Estimated by a model fitted to DFT

crystal  symmetry  case  theory  result
cubic AlAs  -  pair made of the Be interstitial and a P dopant on an Al site (Be_i–P_Al)  ML-HSE06  binding energy Eb (P_Al^{0} + Be_i^{0} -> (P_Al-Be_i)^{0}, > 0 is attractive) 1.02 eV
wurtzite GaN  -  pair made of a Te dopant on a N site and a C dopant on a Ga site (Te_N–C_Ga)  ML-HSE06  binding energy Eb (neutral defects, > 0 is attractive) 1.69 eV
monoclinic ZnGaInO4  P2/m, No. 10  pair made of the Fe interstitial and an Al dopant on a Ga site (Fe_i–Al_Ga), ordered alloy  ML-estimated HSE06  binding energy Eb (Al_Ga^{0} + Fe_i^{0} -> (Al_Ga-Fe_i)^{0}, > 0 is attractive) 0.03 eV
4H-SiC  -  pair made of Si on the C site and a Pd dopant on a C site (Si_C–Pd_C)  ML-HSE06  binding energy Eb (Fermi level at the conduction band minimum, > 0 is attractive) 0.09 eV
wurtzite AlN  -  pair made of a Zr dopant on an Al site and a Zn dopant on an Al site (Zr_Al–Zn_Al)  estimated HSE06  binding energy Eb (neutral defects, > 0 is attractive) 4.36 eV
monoclinic ZrO2  P21/c  Cl on O's site next to In on Zr's site  surrogate HSE06  binding energy Eb (Cl_O^{+} + In_Zr^{-} -> (Cl_O-In_Zr)^{0}, > 0 is attractive) 0.88 eV
zinc-blende GaAs  -  pair made of a vacant As site and a F dopant on an As site (Va_As–F_As)  estimated HSE06  binding energy Eb (F_As^{0} + Va_As^{-} -> (F_As-Va_As)^{-}, > 0 is attractive) 0.97 eV
rutile (TiO2)  -  pair made of a Mg dopant on a Ti site and an In dopant on a Ti site (Mg_Ti–In_Ti)  ML-HSE06  binding energy Eb (Fermi level in the middle of the gap, > 0 is attractive) -0.17 eV
diamond-cubic Ge  Fd-3m  N on Ge's site next to interstitial Cu  estimated HSE06  binding energy Eb (N_Ge^{-} + Cu_i^{+} -> (N_Ge-Cu_i)^{0}, > 0 is attractive) 1.11 eV
β-Ga2O3  C2/m, No. 12  pair made of the C interstitial and a Zr dopant on a Ga site (C_i–Zr_Ga)  ML-HSE06  binding energy Eb (Zr_Ga^{+} + C_i^{+} -> (Zr_Ga-C_i)^{2+}, > 0 is attractive) -0.46 eV
zinc-blende GaSb  F-43m, No. 216  pair made of the Cu interstitial and a Ti dopant on a Ga site (Cu_i–Ti_Ga)  ML-estimated HSE06  binding energy Eb (neutral defects, > 0 is attractive) 0.06 eV
hexagonal La2O3  P-3m1, No. 164  pair made of a Zr dopant on a La site and a S dopant on an O site (Zr_La–S_O)  estimated HSE06  binding energy Eb (S_O^{2+} + Zr_La^{+} -> (S_O-Zr_La)^{3+}, > 0 is attractive) 0.54 eV
zinc-blende SiGe  -  pair made of a P dopant on a Si site and an Al dopant on a Ge site (P_Si–Al_Ge), ordered alloy  ML-HSE06  binding energy Eb (neutral defects, > 0 is attractive) 1.78 eV
HfZrO4  Pc  Fe on Zr's site next to Na on Hf's site, an ordered alloy  ML-predicted HSE06  binding energy Eb (Fe_Zr^{+} + Na_Hf^{0} -> (Fe_Zr-Na_Hf)^{+}, > 0 is attractive) 0.6 eV
wurtzite BeO  -  pair made of the H interstitial and the Cl interstitial (H_i–Cl_i)  ML-estimated HSE06  binding energy Eb (Cl_i^{-} + H_i^{-} -> (Cl_i-H_i)^{2-}, > 0 is attractive) 0.31 eV
cubic InP  F-43m, No. 216  pair made of a Ti dopant on an In site and a C dopant on a P site (Ti_In–C_P)  ML-estimated HSE06  binding energy Eb (Fermi level at the valence band maximum, > 0 is attractive) 0.41 eV